crystal & symmetry & case & functional & remark & result \\
\hline
In$_x$Ga$_{1-x}$As (x = 0.0625)–Al$_{0.1875}$Ga$_{0.8125}$As$_{0.75}$Sb$_{0.25}$ heterointerface, (110) orientation, at the in-plane lattice constant of In$_{0.5}$Al$_{0.5}$As$_{0.3125}$P$_{0.6875}$ & - & - & ML-HSE06 with spin–orbit coupling & this method failed a lab check & ΔE$_c$ (Al$_{0.1875}$Ga$_{0.8125}$As$_{0.75}$Sb$_{0.25}$ relative to In$_{0.0625}$Ga$_{0.9375}$As) 0.35 eV \\
Sr$_8$GaS$_5$ (strontium gallium sulfide) & No. 82 & - & ML-r2SCAN+rVV10 & - & predicted energy band gap 0.00 eV \\
Rb3AuPb4 & Pmmn & (100) surface, from the bulk band edges & ML-hybrid DFT (HSE06) & - & valence band maximum below the vacuum level 3.34 eV \\
In$_{10}$IrS$_{10}$ (indium iridium sulfide) & No. 55 & - & ML-hybrid DFT (HSE06) & - & predicted energy band gap 0.08 eV \\
Nb$_3$Pt/In$_2$AsP(001) metal-semiconductor junction & - & - & ML-r2SCAN with HSE06 band edges & this method failed a lab check & barrier height Φ$_{Bn}$ -0.01 eV \\
CuPdSe$_4$ (copper palladium selenide) & No. 12 & - & ML-r2SCAN+rVV10 & without LO-TO splitting & maximum zone-center phonon frequency (no LO-TO splitting) 245 cm-1 \\
YRh–hafnium oxide interface & - & - & ML-DFT (r2SCAN) & a learned potential made the glass; this method failed a lab check & effective gate work function φ$_m$,eff 3.49 eV \\
C$_9$H$_{21}$ClF$_3$N$_3$Cr & No. 161 & - & ML-r2SCAN+rVV10 & - & CBM effective mass 23.4 m₀ \\
intermetallic LaRu$_3$Mo$_2$ & No. 65 & (2 0 1) surface & ML-DFT (r2SCAN) & - & work function 3.67 eV \\
yttrium gallium garnet (Y$_3$Ga$_5$O$_{12}$) & - & - & ML-DFT (r2SCAN) & - & enthalpy of formation -2.82 eV per atom \\
YZnF$_5$ (yttrium zinc fluoride) & No. 15 & - & ML-r2SCAN and HSE06 & - & static relative permittivity 7.8 \\
Ge$_{1-x}$Sn$_x$ (x = 0.0625)–Si$_{1-x}$Sn$_x$ (x = 0.125) heterointerface, (110) orientation, at the in-plane lattice constant of Si$_{0.25}$Ge$_{0.75}$ & - & - & ML-HSE06 with spin–orbit coupling & this method failed a lab check & ΔE$_c$ (Si$_{0.875}$Sn$_{0.125}$ relative to Ge$_{0.9375}$Sn$_{0.0625}$) -0.21 eV \\
Ba2SnVO6 & P21/c & - & ML-r2SCAN+U and HSE06 & - & high-frequency relative permittivity 4.65 \\
LiCrP2S6 & C2/c & (20-1) surface & ML-r2SCAN+rVV10 & - & surface energy per unit area 0.23 J m-2 \\
CuZn(110) on an yttrium fluoride (001) substrate & - & - & ML-r2SCAN+rVV10 & this method failed a lab check & work of separation 0.56 J m-2 \\
RaNbS$_3$ (radium niobium sulfide) & No. 194 & - & ML-DFT (r2SCAN) & - & shear modulus G 22.6 GPa \\
Zn$_3$Ge$_5$Re$_4$O$_6$N$_{10}$ & No. 160 & - & ML-DFT (r2SCAN) & - & bulk modulus B$_0$ 242 GPa \\
Cr3Ru on amorphous Al2O3 with 4.5 O/nm² between them & - & - & ML-DFT (r2SCAN) & a learned potential made the glass; this method failed a lab check & effective gate work function φ$_m$,eff 4.71 eV \\
Sr3As2Pd4 & C2/m & (001) surface & ML-r2SCAN+rVV10 & - & surface energy per unit area 1.02 J m-2 \\
Rb2AcUTe4 & P2/m & - & ML-hybrid DFT (HSE06) & - & predicted energy band gap 1.34 eV \\
amorphous Si90Al10 oxynitride with 79% N & - & - & ML-r2SCAN+rVV10 & a learned potential made the glass & formation energy -1.43 eV per atom \\
CaMgSiS$_4$ & No. 62 & - & ML-hybrid DFT (HSE06) & - & predicted energy band gap 4.14 eV \\
amorphous 40.8B$_2$O$_3$·59.2TiO$_2$ & - & - & ML-DFT (r2SCAN) & a learned potential made the glass & zero-frequency dielectric constant 10.5 \\
AgTaN2 & I-42d & at 300 K & ML-DFT (r2SCAN) & - & isotope-pure lattice thermal conductivity (LTC) 4.0 W/mK \\